Learned estimates of DFT results for real and hypothetical materials.

Task: estimate the ML-hybrid DFT (HSE06) result for Ba2SbI (space group R-3m).
Answer: estimated VBM–CBM gap 1.51 eV

Task: estimate the ML-DD-RSH-CAM with spin-orbit coupling result for Al3Ge2As3 (space group R3m).
Answer: estimated VBM–CBM gap 1.18 eV

Q: What does ML-hybrid DFT (HSE06) give for ordered Ge1.5Si0.5Te3 (space group P1)?
A: The estimated VBM–CBM gap is 1.48 eV.

Q: What does ML-hybrid DFT (HSE06) give for Sr2ZnCoO4 (space group P21/c)?
A: The estimated VBM–CBM gap is 3.31 eV.

Q: What does ML-hybrid DFT (HSE06) give for Pd5AuSe8 (space group F-43m)?
A: The estimated VBM–CBM gap is 0.00 eV.

Task: estimate the ML-hybrid DFT (HSE06) result for Sr8Ga4Ge3Sb2Te5 (space group Cmce).
Answer: estimated VBM–CBM gap 0.87 eV

Q: What does ML-hybrid DFT (HSE06) give for UO2(SO4) (space group P21/c)?
A: The estimated VBM–CBM gap is 4.24 eV.

Task: estimate the ML-hybrid DFT (HSE06) result for Ca7PtV16O48 (space group P-1).
Answer: estimated VBM–CBM gap 2.28 eV

Q: What does ML-hybrid DFT (HSE06) give for CaCdO2 (space group P4/mmm)?
A: The estimated VBM–CBM gap is 1.75 eV.

Q: What does ML-hybrid DFT (HSE06) give for TlPtCl3 (space group C2/m)?
A: The estimated VBM–CBM gap is 2.63 eV.

Q: What does ML-hybrid DFT (HSE06) give for Fr16Te2AsP3 (space group P-1)?
A: The estimated VBM–CBM gap is 0.56 eV.

Task: estimate the ML-hybrid DFT (HSE06) result for Ba(SeCN)2 (space group C2/c).
Answer: estimated VBM–CBM gap 4.67 eV

Q: What does ML-hybrid DFT (HSE06) give for K5P3F14 (space group P4/mnc)?
A: The estimated VBM–CBM gap is 5.81 eV.

Q: What does ML-hybrid DFT (HSE06) give for SrCaCd2O4 (space group R-3m)?
A: The estimated VBM–CBM gap is 3.10 eV.

Task: estimate the ML-hybrid DFT (HSE06) result for Cu2CdSnS4 (space group Pmn21).
Answer: estimated VBM–CBM gap 1.12 eV

Q: What does ML-evGW0 give for K2Na2OBr2 (space group I4/mmm)?
A: The estimated VBM–CBM gap is 4.63 eV.

Q: What does ML-hybrid DFT (HSE06) give for Rb2VTe3 (space group P-1)?
A: The estimated VBM–CBM gap is 1.60 eV.

Q: What does ML-hybrid DFT (HSE06) give for InCrSnCl6 (space group P312)?
A: The estimated VBM–CBM gap is 1.99 eV.

Q: What does ML-hybrid DFT (HSE06) give for AlRhZrO5 (space group C2221)?
A: The estimated VBM–CBM gap is 3.13 eV.

Task: estimate the ML-hybrid DFT (HSE06) result for Mg4HfGe2SiN8 (space group P1).
Answer: estimated VBM–CBM gap 4.30 eV

Q: What does ML-hybrid DFT (HSE06) give for CuInZrTe2S (space group Cmcm)?
A: The estimated VBM–CBM gap is 0.15 eV.

Task: estimate the ML-hybrid DFT (HSE06) result for CuMgGe3N5 (space group C2).
Answer: estimated VBM–CBM gap 1.89 eV

Q: What does ML-HSE06+D3 give for ZnGeC8O8I12H20Cl4 (space group P-1)?
A: The estimated VBM–CBM gap is 2.21 eV.

Task: estimate the ML-GW (G0W0 from r2SCAN) result for TaMoO5 (space group C2/c).
Answer: estimated VBM–CBM gap 1.20 eV

Q: What does an ML model of an optimally tuned hybrid with spin-orbit coupling give for Cu2WMoO8 (space group C2/m)?
A: The estimated VBM–CBM gap is 2.82 eV.

Task: estimate the ML-hybrid DFT (HSE06) result for MnH2CPO6 (space group C2/m).
Answer: estimated VBM–CBM gap 4.50 eV

Q: What does ML-hybrid DFT (HSE06) give for KTlCu2I2Cl2 (space group Pnma)?
A: The estimated VBM–CBM gap is 3.48 eV.

Q: What does ML-hybrid DFT (HSE06) give for Hg15BiSBr7 (space group C2/c)?
A: The estimated VBM–CBM gap is 0.91 eV.

Q: What does ML-HSEsol give for BeAlSb3Te5 (space group P21/c)?
A: The estimated VBM–CBM gap is 0.67 eV.

Task: estimate the ML-HSE06+D3 result for RbYCdTe3 (space group Cmcm).
Answer: estimated VBM–CBM gap 2.16 eV

Task: estimate the ML-hybrid DFT (HSE06) result for MnSnAs2 (space group I-42d).
Answer: estimated VBM–CBM gap 1.16 eV

Task: estimate the ML-GW (G0W0 from r2SCAN) result for ordered Ba0.5Sr0.5Br2 (space group P212121).
Answer: estimated VBM–CBM gap 7.16 eV